Neural-network predictions for materials that may not exist (not calculations)

compound, symmetry, case, functional, remark, result
SrScSiN3, P21, (10-1) surface, ML-r2SCAN, -, ionization energy 3.14 eV
Os(10-10)/HfS₂ monolayer junction, -, -, ML-r2SCAN+rVV10 with HSE06 band edges, this method failed a lab check, electron Schottky barrier 0.56 eV
As1 Bi1 Cu2 Nb3 O14 Tl1, "P-1, No. 2", -, ML-r2SCAN, -, electron effective mass 7.6 m_0
a-(HfO₂)₀.₉₀₁(Y₂O₃)₀.₀₉₉, -, -, ML-r2SCAN with HSE06's shift, a learned potential made the glass; this method failed a lab check, predicted Tauc band gap 5.49 eV
K1 Li1 Se2 Sn1 Te1, "C2/m, No. 12", -, ML-G0W0 with spin-orbit coupling, -, predicted bandgap energy 2.35 eV
Ga1 La3 O15 V3 Y1, "C2/c, No. 15", antisite vanadium on the yttrium sublattice, ML-r2SCAN with HSE06 band edges, further charges may be stable, donor level (+1/0) above Ev 2.56 eV
Bi1 Lu7 O32 Ta8, "C2, No. 5", oxygen-site fluorine (FO), ML-HSE06, further charges may be stable, donor level (+1/0) above Ev 4.33 eV
Si(111) (Fd-3m) on Co₂FeAl(111) (Fm-3m), -, -, ML-r2SCAN+rVV10, this method failed a lab check, work of separation per unit area 4.25 J m-2